# Machine-learning estimates for materials that may not exist (not first-principles results)

Crystal	Theory	Remark	Separation work [J/m²]
Ir(111) on TaN-ended Ta2N(10−11) (ε-Fe2N structure)	ML-r2SCAN+rVV10	this method failed a lab check	3.8
titanium nitride (001) coating on alumina(0001) (corundum structure)	ML-r2SCAN+rVV10	this method failed a lab check	1.1
CuZn(110) coating on Zr-terminated calcium zirconate (010) (orthorhombic perovskite structure)	ML-r2SCAN+rVV10	this method failed a lab check	1.0
Pt3Sn(111) on MoO2(010) (tugarinovite structure)	ML-r2SCAN+rVV10	this method failed a lab check	0.9
Re(0001) on Li3PO4(110) (lithiophosphate structure)	ML-r2SCAN+rVV10	this method failed a lab check	0.6
titanium nitride (001) coating on SnO2-terminated barium stannate (001) (cubic perovskite structure)	ML-r2SCAN+rVV10	this method failed a lab check	2.0
aluminum(001) coating on Sr-terminated strontium zirconate (010) (orthorhombic perovskite structure)	ML-r2SCAN+rVV10	this method failed a lab check	1.1
calcium(001) coating on zirconium carbide (110) (rock salt structure)	ML-r2SCAN+rVV10	this method failed a lab check	2.5